These calculated values have been blurred a little, so none is exact

Compound, Space group, Case, Theory, Binding energy (positive if they attract) (N_O(+1) + Zn_Al(-1) → N_O–Zn_Al(0)) [eV]
α-Al2O3, "R-3c, no. 167", zinc substituting for aluminum neighboring nitrogen substituting for oxygen, approximate HSE06, 0.77